crystal, space group, system, method, remark, result
Nd24C2O35, P-1, at 300 K, ML-r²SCAN, -, κL (isotopically pure) 2.76 W/m-K
amorphous Te47Ge10Se34S9, -, -, ML-r2SCAN+rVV10, a learned potential made the glass, Young's modulus 16.8 GPa
Cs7Rb4FeAg35S25, P4_2/mnm, Cl incorporated on the S sublattice, ML-HSE, further charges may be stable, acceptor level (0/−1) above Ev 1.09 eV
CsRbNa2ZrO4, P2/m, -, ML-r2SCAN+rVV10, without LO-TO splitting, highest Γ-point phonon frequency 705 cm^-1